Formula & Theory & Remark & Estimated Tauc gap [eV] \\
\hline
amorphous La36Ge29Ba29Y6 oxide & ML-r²SCAN with HSE06's shift & a learned potential made the glass; this method failed a lab check & 5.01 \\
melt-quenched amorphous Zr0.46Si0.4La0.14O1.38N0.37 & ML-r²SCAN with HSE06's shift & a learned potential made the glass; this method failed a lab check & 4.08 \\
melt-quenched amorphous SiO2-Al2O3-MgO (33.5 mol% MgO and 19.8 mol% Al2O3, balance SiO2) & ML-r²SCAN with HSE06's shift & a learned potential made the glass; this method failed a lab check & 5.87 \\
melt-quenched amorphous HfO2-ZrO2-Ta2O5 (20.5 mol% ZrO2 and 8.1 mol% Ta2O5, balance HfO2) & ML-r²SCAN with HSE06's shift & a learned potential made the glass; this method failed a lab check & 5.01 \\